Predictions of a model fitted to DFT for possibly hypothetical materials (not simulated directly).

ML-DFT-r2SCAN gives monoclinic Na7Te2(VTe4) (P21) an estimated band gap of 0.62 eV.

ML-DFT-r2SCAN gives orthorhombic Ni3Sn2O7 (Cmc21) (at a temperature of 300 K) an isotopically pure lattice thermal conductivity of 10.7 W/(m K).

ML-r2SCAN+rVV10 with HSE06 band edges predicts that the TiS2–WSe2 monolayer interface (remark: this method failed a lab check) has an electron barrier of 1.91 eV.

ML-DFT-r2SCAN gives Li49Se51 glass (remark: a learned potential made the glass) a static dielectric constant of 12.6.

ML-DFT-r2SCAN gives rhombohedral TiMn2B6 (R-3m) a bulk modulus of 240 GPa.

ML-DFT-r2SCAN predicts that hexagonal Ti3Sn2O10 (P61) has a static dielectric constant of 76.

ML-HSE06+SOC predicts that the In0.1875Al0.625Ga0.1875As0.5P0.5/GaP0.125As0.875 heterojunction, coherently strained to (110)-oriented ZnSe (remark: this method failed a lab check) has a hole barrier from the first layer into the second of -0.52 eV.

ML-r2SCAN+rVV10 predicts that a TiO2(101) [I41/amd]/pyrite-type PtAs2(100) stack (remark: this method failed a lab check) has a work of separation of 0.60 J/m².

ML-DFT-r2SCAN gives the (107) facet of tetragonal Cu3Zn2O5 (I4/mmm) a surface energy of 0.97 J/m2.

ML-DFT-r2SCAN predicts that monoclinic Na3PdF6 (P21/c) has a hole mass of 20.5 m_e.

ML-DFT-r2SCAN gives orthorhombic MgRhON (Pca21) a mean lattice thermal conductivity with one isotope of each element at 300 K by the Boltzmann equation in r2SCAN of 44 W/(m K).

ML-DFT-HSE06 predicts that orthorhombic Sc7Ir2S2 (Imm2) has an estimated band gap of 0.00 eV.

ML-DFT-r2SCAN gives the (10-11) facet of rhombohedral Sc2GaO4 (R3m) (from the bulk band edges) an ionization energy of 4.78 eV.

ML-DFT-r2SCAN predicts that tetragonal InNi8BiBP2 (P4mm) has a shear modulus of 52 GPa.

ML-r2SCAN+D3 gives amorphous As33Sb16Se51 (remark: a learned potential made the glass) a formation energy of -0.06 eV/atom.

ML-r2SCAN+rVV10 predicts that tetragonal Sr2Ca2Sb2O (I4/mmm) (remark: without LO-TO splitting) has a highest zone-center phonon frequency of 313 cm-1.